Estimated by a model fitted to DFT

{"compound": "I4/mmm NbPd3(001) on Fd-3m YRh2(111)", "method": "estimated r2SCAN+rVV10", "work of separation [J/m²]": 3.78}
{"compound": "Fm-3m NdS(100) on I4/mcm TiSb2(101)", "method": "estimated r2SCAN+rVV10", "work of separation [J/m²]": 1.16}
{"compound": "P42/mnm IrO2(110) on I4/m Ti4O5(001)", "method": "estimated r2SCAN+rVV10", "work of separation [J/m²]": 4.46}
{"compound": "Cu3TaTe4(110) (P-43m)/ZnGa2O4(110) (Fd-3m)", "method": "estimated r2SCAN+rVV10", "work of separation [J/m²]": 0.99}